Machine-learning estimates, not calculations

ML-estimated DFT-HSE06 predicts that a defect pair of a vacant oxygen site and a boron dopant on a hafnium site in polar orthorhombic hafnium dioxide in Pca2<sub>1</sub>, #29 (remark: shallow levels aren't counted) has a (1-/2-) charge transition level above the VBM of 5.19 eV.
surrogate DFT-HSE06 gives interstitial F next to interstitial Ni in wurtzite GaN in P63mc (remark: shallow levels aren't counted) a (1+/0) charge transition level above the VBM of 1.3 eV.